A fitted model's guesses:

Calculations on hexagonal Rb$_{3}$Rh$_{2}$H$_{9}$ (P6$_{3}$/mmc, #194) with ML-r2SCAN yield a zero point energy of 134 meV/atom.
Calculations on Y5InSn2 (I4/mcm) with ML-r2SCAN yield a density of 5.73 g/cm³.
With ML-HSE06, we obtain for YNbO4 (P2/c) a reflectance below the gap of 0.124.
Calculations on rhombohedral Sb$_{2}$RaSe$_{4}$ (R-3m, #166) (for T = 300 K) with ML-r²SCAN+rVV10 yield a tunnelling percent of conductivity of 22.1.
Calculations on Rb3BaCl5 (Pnma) with ML-r²SCAN+rVV10 and r²SCAN yield an electron Frohlich coupling of 4.1.
With ML-r2SCAN, we obtain for Y5Rh6Sn (Cmmm) an absorption of a small sphere in water (400 to 700 nm) of 19.9 μm²/μm³.
Calculations on CaV2F12 (P-1) with ML-r²SCAN+rVV10 and HSE06 yield a strongest infrared line of 611 cm-1.
Calculations on monoclinic AgZnGaS$_{3}$ (Cm, #8) with ML-r²SCAN+rVV10 yield a hole mass (along c) of 1.79 m_e.